Estimates for ideal, clean interfaces

ML-estimated r2SCAN+rVV10 run on NbAs(001) (I41md) on Pd3Sn(100) (Pm-3m) finished: work of separation W_sep = 3.8 J m-2
ML-estimated r2SCAN+rVV10 run on Ta(100) (Im-3m) on LaOF(001) (P4/nmm) (remark: this method failed a lab check: work of separation) finished: work of separation W_sep = 1.4 J m-2
ML-estimated r2SCAN+rVV10 run on I4/mcm W2B(001) on P4/nmm BaHI(001) (remark: this method failed a lab check: work of separation) finished: work of separation W_sep = 0.7 J m-2
ML-estimated r2SCAN+rVV10 run on P63/mmc Ti3Al(10-10) on P42/mnm GeO2(100) (remark: this method failed a lab check: work of separation) finished: work of separation W_sep = 5.4 J m-2
ML-estimated r2SCAN+rVV10 run on Pm-3m KZnF3(110) on P21/m TiS3(001) finished: work of separation W_sep = 0.2 J m-2
ML-estimated r2SCAN+rVV10 run on YSb(100) (Fm-3m) on V2O5(001) (P21/m) (remark: this method failed a lab check: work of separation) finished: work of separation W_sep = 1.1 J m-2
ML-estimated r2SCAN+rVV10 run on P-6m2 TaN(10-11) on I4/mmm SrGa4(101) finished: work of separation W_sep = 2.9 J m-2
ML-estimated r2SCAN+rVV10 run on LaCd(100) (Pm-3m) on Nb2Se3(10-1) (P21/m) finished: work of separation W_sep = 1.9 J m-2
ML-estimated r2SCAN+rVV10 run on Y6WO12(01-12) (R-3) on Ba3P14(010) (P21/c) finished: work of separation W_sep = 1.1 J m-2
ML-estimated r2SCAN+rVV10 run on TiW(100) (Fd-3m) [bcc (100)] on SiC(111)A (F-43m) (remark: this method failed a lab check: work of separation) finished: work of separation W_sep = 5.2 J m-2
ML-estimated r2SCAN+rVV10 run on I4/mmm In(110) on Amm2 BaTiO3(010) (remark: this method failed a lab check: work of separation) finished: work of separation W_sep = 0.6 J m-2
ML-estimated r2SCAN+rVV10 run on AuSn4(010) (Ccce) on Si(110) (Fd-3m) (remark: this method failed a lab check: work of separation) finished: work of separation W_sep = 1.6 J m-2
ML-estimated r2SCAN+rVV10 run on interface between AgMg(110) and brookite-structured TiO2(001) (remark: this method failed a lab check: a work of adhesion's change between two substrates) finished: work of separation W_sep = 1.1 J m-2
ML-estimated r2SCAN+rVV10 run on Fm-3m NbN(100) on C2/m Nb6C5(11-1) finished: work of separation W_sep = 2.9 J m-2
ML-estimated r2SCAN+rVV10 run on Ga2O3(100) (C2/m) on Ba2ZrO4(001) (I4/mmm) finished: work of separation W_sep = 0.9 J m-2
ML-estimated r2SCAN+rVV10 run on Fm-3m CoSi2(110) on Pm-3m YPd3(100) finished: work of separation W_sep = 3.6 J m-2
ML-estimated r2SCAN+rVV10 run on AuBr(001) (P42/ncm) on AgCoO2(10-10) (P63/mmc) finished: work of separation W_sep = 0.3 J m-2
ML-estimated r2SCAN+rVV10 run on V3Sb(100) (Pm-3n) on TaO2(100) (P42/mnm) finished: work of separation W_sep = 2.5 J m-2
ML-estimated r2SCAN+rVV10 run on Ag2BaSnSe4(010) (I222) on InP(111)B (F-43m) finished: work of separation W_sep = 1 J m-2
ML-estimated r2SCAN+rVV10 run on MnTe(0001) (P63/mmc) on Rb2TeCl6(111) (Fm-3m) finished: work of separation W_sep = 0.2 J m-2
ML-estimated r2SCAN+rVV10 run on Pm-3m YZn(100) on P63/mmc Re(10-11) finished: work of separation W_sep = 4 J m-2
ML-estimated r2SCAN+rVV10 run on P42/mnm RuO2(110) on P4/mmm NbIr(100) finished: work of separation W_sep = 4.6 J m-2
ML-estimated r2SCAN+rVV10 run on Fm-3m Yb(111) on P63/mmc Nb4AlC3(0001) finished: work of separation W_sep = 2.6 J m-2
ML-estimated r2SCAN+rVV10 run on TiSi2(010) (Cmcm) on InSe(0001) (R3m) (remark: this method failed a lab check: work of separation) finished: work of separation W_sep = 1.1 J m-2
ML-estimated r2SCAN+rVV10 run on Li2PdO2(011) (Immm) on RuSb2(010) (Pnnm) finished: work of separation W_sep = 0.5 J m-2
ML-estimated r2SCAN+rVV10 run on CuSe2(101) (Pnnm) on TaRuSb(100) (F-43m) (remark: this method failed a lab check: work of separation) finished: work of separation W_sep = 2.4 J m-2
ML-estimated r2SCAN+rVV10 run on Ti3InN(111) (Pm-3m) on V(110) (Im-3m) finished: work of separation W_sep = 4.7 J m-2
ML-estimated r2SCAN+rVV10 run on P63/mcm Ta5N6(0001) on P63/mmc Dy(0001) finished: work of separation W_sep = 3.3 J m-2
ML-estimated r2SCAN+rVV10 run on Pm-3m MgPd(110) on Pm-3m TiRu(110) finished: work of separation W_sep = 4 J m-2
ML-estimated r2SCAN+rVV10 run on CsAu(110) (Pm-3m) on MnO(100) (Fm-3m) finished: work of separation W_sep = 0.5 J m-2
ML-estimated r2SCAN+rVV10 run on Ti5Te4(110) (I4/m) on Pt(111) (Fm-3m) finished: work of separation W_sep = 2.5 J m-2
ML-estimated r2SCAN+rVV10 run on Ti3InN(100) (Pm-3m) on W(100) (Im-3m) finished: work of separation W_sep = 4.9 J m-2